All results below come from a machine-learned surrogate that estimates what the named method would give; none is a calculation or measurement. Some random noise has been added.

In this work, the pair binding energy (neutral defects, positive = bound) for a Bi–Nb defect pair (Bi_Si–Nbᵢ) in zinc-blende Si₀.₅Ge₀.₅ (modeled as an ordered alloy) at the ML-estimated HSE06 hybrid DFT level is 0.4 eV.
We report the ML-estimated HSE06 hybrid DFT E_bind (energy cost of separating the pair) for neutral pair from neutral constituents for strontium on the germanium site complexed with yttrium on the germanium site (Sr_Ge–Y_Ge) in zincblende Si0.5Ge0.5 (an ordered alloy) as about 1.51 eV.
Note that the ML-estimated HSE06 hybrid DFT binding energy (positive if they attract) (between neutral defects) for the chlorine–molybdenum complex (Cl_Si–Mo_i) in silicon (Si) is 1.81 eV.
With exchange and correlation described by ML-estimated HSE06 hybrid DFT, the interstitial-to-cluster binding energy for the complex formed when the Zr interstitial joins a cluster of one Zn substituted next to a vacancy in diamond cubic Si (Fd-3m) (remark: all defects neutral) is 3.42 eV.
The ML-estimated HSE06 hybrid DFT number for the pair binding energy (neutral defects, energy released on pairing) of the Au interstitial complexed with substitutional Zr (Au<sub>i</sub>–Zr<sub>Ge</sub>) in Ge is about 2.7 eV.
ML-estimated HSE06 hybrid DFT predicts the pair binding energy (> 0 is attractive) for neutral pair from neutral constituents for the tantalum interstitial paired with nitrogen incorporated on the silicon sublattice in zincblende SiGe (chemically ordered alloy) to be about 2.4 eV.
In this work, the binding energy (positive if they attract) (between neutral defects) for a F substitutional on Ge adjacent to a S interstitial (F_Ge–S_i) in zinc-blende Si0.5Ge0.5 (ordered mixed crystal) at the ML-estimated HSE06 hybrid DFT level is 4.0 eV.
The ML-estimated HSE06 hybrid DFT prediction for the binding energy (positive if they attract) (between neutral defects) of an Al–Ti defect pair (Al_i–Ti_Si) in diamond cubic Si is about 1.5 eV.
Q: What is the ML-estimated HSE06 hybrid DFT total binding energy (fully separated minus clustered, neutral charge states throughout) for the dopant-decorated vacancy Ga2V in diamond-cubic Ge (Fd-3m)? A: 1.3 eV.
The ML-estimated HSE06 hybrid DFT functional places the binding energy (positive if they attract) (between neutral defects) for a pair made of substitutional manganese and the scandium interstitial in Si at about 2.2 eV.
For a system consisting of a single Ag interstitial held at the vacancy-dopant cluster Bi2V in diamond-cubic Ge (remark: all defects neutral), the ML-estimated HSE06 hybrid DFT incremental interstitial binding energy is 2.08 eV.
Density functional theory with ML-estimated HSE06 hybrid DFT puts the pair binding energy for neutral defects (> 0 is attractive) for the Se_Ge–Hf_Ge pair in Ge (germanium) at 1.7 eV.
The ML-estimated HSE06 hybrid DFT number for the binding energy (positive means attraction) for neutral defects of the Zn–Te complex (ZnGe–TeGe) in diamond-cubic germanium is 2.5 eV.
At the ML-estimated HSE06 hybrid DFT level, the incremental binding energy (separate cluster and interstitial minus the combined complex, all neutral) for germanium containing the Fe interstitial attached to a monovacancy with three In substituted in its first shell is about 1.73 eV.
